Surrogate-model predictions

estimated r²SCAN+rVV10 run on Ir (001) deposited on SrMoO₄ (001) (scheelite structure) (remark: this method failed a lab check: a work of adhesion's change between two substrates) finished: work of interfacial separation per unit area = 0.94 J m-2
estimated r²SCAN+rVV10 run on TaN (101̄0) (P6̄2m) deposited on LaMg₃ (111) finished: interface separation energy = 3.33 J m-2
estimated r²SCAN+rVV10 run on PaAs (100) deposited on TiC (100) finished: interface separation energy = 1.66 J m-2
estimated r²SCAN+rVV10 run on cubic ZnS (110) deposited on Rb₂S (110) finished: interface separation energy = 0.73 J m-2
estimated r²SCAN+rVV10 run on NbRh₃ (110) deposited on Pd₃S (001) finished: interface separation energy = 3.84 J m-2
estimated r²SCAN+rVV10 run on InGaSb₂ (100) [zincblende (110)] deposited on Zn₂V₂O₇ (021) finished: interface separation energy = 0.76 J m-2
estimated r²SCAN+rVV10 run on P-3m1 ZrTe2(0001) on P6/mmm BaAg5(10-10) finished: interface separation energy = 1.08 J m-2
estimated r²SCAN+rVV10 run on In (101) deposited on LaPt₂ (111) finished: interface separation energy = 2.13 J m-2
estimated r²SCAN+rVV10 run on Fd-3m LaPt2(110) on I4/mcm Mo2B(211) finished: interface separation energy = 3.43 J m-2
estimated r²SCAN+rVV10 run on Cu (111) deposited on AuSn₄ (110) finished: interface separation energy = 2.09 J m-2
estimated r²SCAN+rVV10 run on YB₁₂ (111) deposited on Ti₆O (101̄0) finished: interface separation energy = 6.79 J m-2
estimated r²SCAN+rVV10 run on Pt₃Si (111̄) deposited on ScPt₃ (100) finished: interface separation energy = 3.9 J m-2
estimated r²SCAN+rVV10 run on MnF₂ (100) deposited on BeTe (110) finished: interface separation energy = 0.73 J m-2
estimated r²SCAN+rVV10 run on Pnma ZrPtGe(100) on P63/mmc Nb2GaC(0001) finished: interface separation energy = 4.06 J m-2
estimated r²SCAN+rVV10 run on RbTbS₂ (101̄4) deposited on TiNiSn (110) finished: interface separation energy = 1.25 J m-2
estimated r²SCAN+rVV10 run on Ti₅Se₄ (100) deposited on Cu (111) finished: interface separation energy = 1.16 J m-2